Estimates for ideal, clean interfaces

| Formula | Functional | Remark | Interfacial work of separation [J/m^2] |
|---|---|---|---|
| Cd(0001) bonded to Sr-terminated SrVO₃(001) | ML-r2SCAN+rVV10 | this method has passed no lab check, and failed one on pairs that react | 0.7 |
| P6₃/mmc AuSn(0001)/R-3c Fe₂O₃(01-12) stack | ML-r2SCAN+rVV10 | this method failed a lab check: work of separation | 1.1 |
| P21/m Ta2Se3(10-1) on Amm2 BaTiO3(010) | ML-r2SCAN+rVV10 | this method failed a lab check: work of separation | 0.7 |
| Y(0001) bonded to TaN-terminated Ta₂N(10−11) | ML-r2SCAN+rVV10 | this method has passed no lab check, and failed one on pairs that react | 3.1 |
| Pm-3m LaCd(111)/P-3m1 MgBr₂(0001) stack | ML-r2SCAN+rVV10 | this method failed a lab check: work of separation | 0.4 |
| P-6m2 TaN(11-20)/Fm-3m GeTe(100) stack | ML-r2SCAN+rVV10 | this method failed a lab check: work of separation | 2.2 |
| F-43m ZnS(100)/P-4m2 InGaP₂(112) [zincblende (110)] stack | ML-r2SCAN+rVV10 | - | 0.8 |
| I4/mmm Ca₂ZnN₂(001)/Pa-3 PtP₂(100) stack | ML-r2SCAN+rVV10 | - | 1 |
| W(110) bonded to VB(111) | ML-r2SCAN+rVV10 | this method has passed no lab check, and failed one on pairs that react | 5.5 |
| Fm-3m TbAs(100)/P-6m2 WN(10-10) stack | ML-r2SCAN+rVV10 | - | 1.3 |
| Cmcm LaRh(010)/P4/mbm Mo₃B₂(110) stack | ML-r2SCAN+rVV10 | - | 3.1 |
| Fd-3m ZrMo2(110) on Fd-3m LiGa(110) | ML-r2SCAN+rVV10 | - | 3 |
| Al(111) bonded to PbO(001) | ML-r2SCAN+rVV10 | this method failed a lab check: a work of adhesion's change between two substrates | 0.4 |
| P-3m1 Ta₂C(01-11)/Fd-3m ZrMo₂(110) stack | ML-r2SCAN+rVV10 | - | 4.2 |
| P3₁21 GeO₂(01-11)/Fm-3m BaSe(100) stack | ML-r2SCAN+rVV10 | - | 1.1 |
| Pb(111) bonded to NbC(110) | ML-r2SCAN+rVV10 | this method has passed no lab check, and failed one on pairs that react | 2 |
| P63/mmc NbSe2(0001) on Fm-3m Co2FeAl(111) | ML-r2SCAN+rVV10 | - | 1.9 |
| Ir(111) bonded to SrSnO₃(001) | ML-r2SCAN+rVV10 | this method failed a lab check: a work of adhesion's change between two substrates | 1.9 |
| Fd-3m LaMg₂(100)/Fm-3m PbS(100) stack | ML-r2SCAN+rVV10 | this method failed a lab check: work of separation | 1.5 |
| Cmcm SrSn(010)/P6/mmm SrPd₅(11-21) stack | ML-r2SCAN+rVV10 | - | 2.2 |
| I4/mmm Pt2Si(112) on P4/mmm FePt(001) | ML-r2SCAN+rVV10 | - | 4 |
| P63/mmc Ti(10-10) on F-43m ZnS(110) | ML-r2SCAN+rVV10 | this method failed a lab check: work of separation | 2.6 |
| Pbcn AlTaO₄(010)/P6₃/m PrBr₃(11-20) stack | ML-r2SCAN+rVV10 | - | 0.3 |
| Fd-3m ZnRh₂O₄(100)/I4/mcm Ba₃TiS₅(001) stack | ML-r2SCAN+rVV10 | - | 1.4 |